Estimates, from a fitted model

For each compound: ML-estimated static relative permittivity; ML-estimated electronic dielectric constant
Fe<sub>3</sub>LaO<sub>10</sub>Sr<sub>4</sub>: 21, 4.6
ZnTm<sub>0.2</sub>I<sub>1.8</sub>: 7.7, 4.5
Ba<sub>4</sub>InO<sub>8</sub>V: 18, 4.0
Ca3Si3Sn3N10: 14, 4.8
Pt<sub>2</sub>S<sub>7</sub>Tb<sub>2</sub>: 15, 10
BSbSe<sub>6</sub>Sr<sub>2</sub>: 16, 6.7
Fm-3m Ba<sub>1.8</sub>Ca<sub>0.2</sub>YbNbCe<sub>0.018</sub>O<sub>6.04</sub>: 35, 4.3
NdScSe<sub>3</sub>: 21, 9
Zn2AsClO4: 7.8, 3.1
O<sub>6</sub>SnSr<sub>2</sub>Ti: 34, 4.4
Bi3W3O11: 39, 5.9
Nb<sub>3</sub>NdO<sub>12</sub>Sr<sub>3</sub>: 35, 4.3
Ba1.92Nd0.04Ce0.04MgTi0.1Ge1.9O7: 9, 3.0
As<sub>2</sub>Ce<sub>4</sub>EuH<sub>5</sub>O<sub>7</sub>Te: 16, 5.7
PbSn<sub>0.6</sub>Ti<sub>0.4</sub>O<sub>3</sub>: 690, 6.1
O<sub>3</sub>RbSb: 9, 3.0
As2Se5: 12, 8
Sr2Ge0.53Ru0.47O4: 14, 4.2
C2/m La2HgO4: 17, 4.4
Pn-3m OZn<sub>2</sub>: 11, 6.6
Ba<sub>0.22</sub>Sr<sub>0.78</sub>TiO<sub>3</sub>: 529, 5.3
Ba<sub>2</sub>HoTa<sub>0.15</sub>Nb<sub>0.85</sub>La<sub>0.018</sub>O<sub>6.036</sub>: 39, 4.5
ClNa<sub>3</sub>OSe<sub>3</sub>W: 6.6, 3.7
Cs<sub>3</sub>INb<sub>2</sub>O<sub>12</sub>W<sub>2</sub>: 18, 3.9
SrTaAsO2: 41, 10
NaAgP<sub>2</sub>H<sub>2</sub>CO<sub>8</sub>: 6.4, 2.6
NdCsAs2O7: 10, 3.0
LiHfCoO4: 14, 4.4
CaGe<sub>2</sub>O<sub>7</sub>Sr<sub>2</sub>: 10, 3.0
O<sub>10</sub>PSbSm<sub>4</sub>: 16, 3.9
P-6m2 AlO: 7.3, 3.8
Ag2SnP2: 20, 15